Machine-learning estimates, not calculations

[ML-r2SCAN+rVV10] 6H silicon carbide (0001)B covered by beryllium(0001) (remark: this method failed a lab check: work of separation): separation work = 3.14 J m⁻²
[ML-r2SCAN+rVV10] silver(100) covered by Co2FeGa(100): separation work = 3.38 J m⁻²